Estimated by a model fitted to DFT

| compound | symmetry | system | method | remark | result |
|---|---|---|---|---|---|
| Si | - | Co-Ag pair (Co_i–Ag_Si) | estimated HSE06 | - | pairing energy (Ag_Si (q = 0) + Co_i (q = +1) ⇌ (Ag_Si–Co_i) (q = +1), positive = bound) 0.7 eV |
| MoS2 | P63/mmc | interstitial Cl (Cl_i) diffusion, bulk 2H, 1+ charge state | ML-HSE06 | - | migration barrier 0.81 eV |
| SrTiO3 | I4/mcm | vacancy-mediated As diffusion on the O sublattice, tetragonal, 1+ charge state | ML-r2SCAN | - | migration barrier 1.4 eV |
| monoclinic ZrO2 | P21/c | Ga on Zr's site next to interstitial Na | ML-predicted HSE06 | shallow levels aren't counted | (2−/0) thermodynamic transition level below the conduction band edge 0.05 eV |